Estimated by a model fitted to DFT

ML-estimated HSE06 predicts that Bi on C's site next to O on C's site in 3C-SiC (F-43m) (remark: shallow levels aren't counted) has an E(+2/+1) - E_VBM of 1.22 eV.